YCu2 on ZnTe(110)
functional: ML-r2SCAN meta-GGA
specific interfacial energy: -0.65 J/m2

Al3GaN4 (Cm), (010) surface
functional: ML-r2SCAN+rVV10
ionisation energy: 5.88 eV

non-crystalline Si0.48Na0.31Al0.21O1.43
functional: ML-r2SCAN meta-GGA
remark: a learned potential made the glass
static k value: 5.73

Ga2Sb2O7F2 (P3, No. 143)
functional: ML-r2SCAN meta-GGA
static dielectric constant ε_0: 10.3

1L-PtS2 supported on Ni(100)
functional: ML-r2SCAN+rVV10
W_ad (unrelaxed): 2.09 J/m2

YPO4 (R-3m, No. 166)
functional: ML-HSE06 hybrid DFT
ε_inf: 2.98

Ni6FeO7 (C2/c, No. 15), neutral point defect v_{O}, O-rich regime
functional: ML-r2SCAN+U
defect formation energy: 4.27 eV

interface between Cr3Hf and a-Al2O3
functional: ML-r2SCAN meta-GGA
remark: a learned potential made the glass; this method failed a lab check
gate electrode EWF: 3.75 eV

Sc7SiBiC25 (Pm), Sc and C on each other's sites, charge: 0
functional: ML-r2SCAN meta-GGA
defect formation energy E_form of a closely spaced antisite pair: 4.70 eV

V5PTe2 (Immm, No. 71)
functional: ML-r2SCAN meta-GGA
G-modulus: 52 GPa

GeSeS (P2_1/c, No. 14), point defect Te_{S}
functional: ML-HSE06 hybrid DFT
remark: further charges may be stable
(0/-) level relative to the valence band maximum: 2.44 eV

RbLiCrO4 (P2_1/c, No. 14)
functional: ML-HSE06 hybrid DFT
ε_inf: 2.62

tetragonal Fe2B(101) on cubic ZnSe(100)
functional: ML-r2SCAN+rVV10
remark: this method failed a lab check
work of separation: 1.67 J/m2

interface between CuZn(110) and wolframite-type InTaO4(010)
functional: ML-r2SCAN+rVV10 with HSE06 band edges
electron Schottky barrier: 1.84 eV

InNb2N2 (R3m, No. 160), neutral point defect v_{In}, In-rich regime
functional: ML-r2SCAN meta-GGA
defect formation energy: 1.22 eV

Ca4SiGeO8 (Pccn), Te on Ca's site
functional: ML-DD-RSH-CAM
remark: further charges may be stable
(+/0) level relative to the valence band maximum: 4.21 eV